Cs₆Rb₃ICl₂O₃ (Pm3̄m, #221) was studied in ML-r2SCAN+rVV10, where its linear pressure coefficient of Eg equals 73 meV/GPa. Within ML-r2SCAN+U, MoTe₂O₆ (P3, #143) is found to have a linear pressure coefficient of Eg of -39 meV/GPa. KHfO(AsO₄) (C2/c, #15) was studied in ML-r2SCAN meta-GGA, where its linear pressure coefficient of Eg equals 20 meV/GPa. NdCoTe₃ (Pnma, #62) was studied in ML-r2SCAN+U (remark: 4f levels left out), where its linear pressure coefficient of Eg equals -21 meV/GPa. SrCa₃Cu₈O₁₂ (Pmma, #51) was studied in ML-r2SCAN+U, where its linear pressure coefficient of Eg equals 3 meV/GPa. SrGa₂O₄ (P6₃22, #182) was studied in ML-r2SCAN+rVV10, where its linear pressure coefficient of Eg equals 26 meV/GPa. Within ML-r2SCAN meta-GGA, ZnRa₂TiO₅ (Immm, #71) is found to have a linear pressure coefficient of Eg of -8 meV/GPa. Within ML-r2SCAN+rVV10, K₆Na₉Ta₂Nb₃Se₂₀ (P2₁, #4) is found to have a linear pressure coefficient of Eg of -38 meV/GPa. Within ML-r2SCAN+rVV10, Ba₄As₂Se (C2/m, #12) is found to have a linear pressure coefficient of Eg of -40 meV/GPa. NaVO₃ (C2/c, #15) was studied in ML-r2SCAN meta-GGA, where its linear pressure coefficient of Eg equals 4 meV/GPa. Within ML-r2SCAN meta-GGA, LaYO₃ (Pnma, #62) is found to have a linear pressure coefficient of Eg of 12 meV/GPa. Within ML-r2SCAN meta-GGA, BaZnMo₂O₈ (P3̄m1, #164) is found to have a linear pressure coefficient of Eg of -7 meV/GPa. Te₃Se₃S₃O₂₀ (Pm, #6) was studied in ML-r2SCAN meta-GGA, where its linear pressure coefficient of Eg equals 2 meV/GPa. Within ML-r2SCAN meta-GGA, TiPtSn (F4̄3m, #216) is found to have a linear pressure coefficient of Eg of 6 meV/GPa. CsGdMo₂O₈ (P2/c, #13) was studied in ML-r2SCAN meta-GGA, where its linear pressure coefficient of Eg equals -14 meV/GPa. Ca₆Sn₂O (Fm3̄m, #225) was studied in ML-r2SCAN meta-GGA, where its linear pressure coefficient of Eg equals -23 meV/GPa. Within ML-r2SCAN+rVV10, Sr₃PbI₈ (P1̄, #2) is found to have a linear pressure coefficient of Eg of -99 meV/GPa. SrFe(SeS4)2 (P-1) was studied in ML-r2SCAN+U, where its linear pressure coefficient of Eg equals -26 meV/GPa. SnAu2GeS4 (I222) was studied in ML-r2SCAN+rVV10, where its linear pressure coefficient of Eg equals -233 meV/GPa. Within ML-r2SCAN meta-GGA, Rb₆MgO₄ (P6₃mc, #186) is found to have a linear pressure coefficient of Eg of 98 meV/GPa. HgBe₃O₄ (P1, #1) was studied in ML-r2SCAN+rVV10, where its linear pressure coefficient of Eg equals 14 meV/GPa. Within ML-r2SCAN meta-GGA, LaIn(AsO₄)₂ (I4̄, #82) is found to have a linear pressure coefficient of Eg of 51 meV/GPa. PdGeS₃ (Cmc2₁, #36) was studied in ML-r2SCAN+rVV10, where its linear pressure coefficient of Eg equals -157 meV/GPa.